# Surrogate-model predictions for real and hypothetical materials (not calculations)

Within ML-r2SCAN+rVV10, RbK2TaSe4 (I-42m) is found to have an estimated smallest direct band-gap energy E_g,dir of 2.3 eV.

KAs2S3 (R-3m) (T/K = 300) was studied in ML-r²SCAN, where its wavenumber below which vibrational modes carry 90% of the heat current equals 124 cm⁻¹.

Within ML-r²SCAN, the Hf-Mn-Co compound Hf6MnCo5 (Cmmm) is found to have a magnetization of 0.28 T.

the Sc-Ir compound Sc3Ir (Pnma) was studied in ML-r²SCAN, where its wavelength of the dip in reflectivity equals 445 nm.

Within ML-r²SCAN, the Ba-Sr-Au compound BaSrAu3 (Cmcm) is found to have a plasmonic figure of merit −ε′/ε″ at 633 nm of 0.2.

Within ML-r²SCAN, the Lu-Sc-Sn compound LuSc4Sn (F-43m) is found to have an average interband dielectric loss factor ε″ over the 800–2500 nm band of 39.

Within ML-r²SCAN, the Cu-Bi compound CuBi6 (R-3m) is found to have a product of bulk resistivity and mean free path (ρ_0λ) along the optimal axis of 13 ×10⁻¹⁶ Ω m².

the Ba-Sr-Ga-Bi compound Ba18Sr22Ga3Bi26 (P-62m) was studied in ML-r2SCAN+rVV10, where its C33 equals 46 GPa.

the Ni-Fe-Ga-Sn compound Ni3FeGa3Sn2 (P-62m) was studied in ML-r²SCAN, where its product of bulk resistivity and mean free path (ρ_0λ) along the optimal axis equals 20 ×10⁻¹⁶ Ω m².

NaMg5AlCdTe4Se4 (C2/c) was studied in ML-r²SCAN, where its hole mass parallel to the c-axis equals 3 mₑ.

lanthanum bismuth rhodium chloride (La3Bi4RhCl24) (P-1) was studied in ML-r²SCAN, where its electronic band gap at the r2SCAN level without SOC equals 2.1 eV.

Within ML-r2SCAN+rVV10, ordered In3GaSe1.5S3.5 (C2) is found to have a minimum lattice thermal conductivity κ_min of 0.45 W/m-K.